Machine-learned estimates follow: all values approximate what the named method would give, and none is a calculation or measurement. Some random noise has been added.

As for the Au(111)-on-SrO-ended SrTiO3(001) (cubic perovskite structure) interface carrying 2.2e14 atoms/cm² of B (remark: this method failed a lab check: a work of adhesion's change between two substrates), the interfacial work of separation (both surfaces relaxed, impurity retained by the one that binds it more strongly) with surrogate r2SCAN+rVV10 comes out at about 1.3 J/m².
Based on surrogate r2SCAN+rVV10, the relaxed work of separation (cost per unit area of detaching the film, with the impurity on the more favourable face) for Au(111) on baryte-type BaSO4(100) with a sheet density of 7.8e14 Al atoms per cm² where the two meet (remark: this method failed a lab check: a work of adhesion's change between two substrates) is estimated at 0.7 J/m².
We consider Ti(0001)/ZnF2(100) (rutile structure) with 13.7 B atoms per square nanometre between film and substrate (remark: not checked against measurements), for which the surrogate r2SCAN relaxed adhesion energy (work per area to split the interface, minimized over which surface keeps the impurity) is 0.8 J/m².
Q: What is the surrogate r2SCAN relaxed work of separation (cost per unit area of detaching the film, with the impurity on the more favourable face) for NiAl(110) on Ta2C(01-11) (anti-CdI2 structure) with 7.2 C atoms per square nanometre trapped beneath the film (remark: not checked against measurements)? A: 3.2 J/m².
In surrogate r2SCAN, the relaxed separation energy per unit area associated with the In(101)/TaN(110) (rock salt structure) interface after the addition of Cl at 13.8 atoms per nm² (remark: not checked against measurements) is 2.1 J/m2.
Q: What is the surrogate r2SCAN+rVV10 work of separation after relaxation for HfO2(101) (tetragonal zirconia structure) coated with Os(0001), with S at 4.5 atoms per nm² at the boundary (remark: this method failed a lab check: a work of adhesion's change between two substrates)? A: about 0.4 J/m2.
